Neural-network predictions (not calculations)

ML-r2SCAN+U gives Ca₂MnGaO₅ (P2₁) a formation energy with spin-orbit coupling of -2.7 eV/atom.
ML-r²SCAN predicts that Sr₂InCsO₆ (Fm-3m) has a formation energy with spin-orbit coupling of -1.8 eV/atom.
ML-r²SCAN predicts that Ni₁₂CaGa₃ (P4/mmm) has a formation energy with spin-orbit coupling of -0.2 eV/atom.
ML-r²SCAN predicts that S₁₂Pt₃In (P4/mmm) has a formation energy with spin-orbit coupling of -0.3 eV/atom.
ML-r²SCAN gives Hf₂W₃Zn (R-3m) a formation energy with spin-orbit coupling of -0.1 eV/atom.
ML-r²SCAN gives BaAlSi (P-6m2) a formation energy with spin-orbit coupling of -0.5 eV/atom.
ML-r²SCAN gives Mo₄Au₄Ge (I4/mmm) a formation energy with spin-orbit coupling of 0.1 eV/atom.
ML-r²SCAN gives Ca₂SnH₈ (Imm2) a formation energy with spin-orbit coupling of -0.3 eV/atom.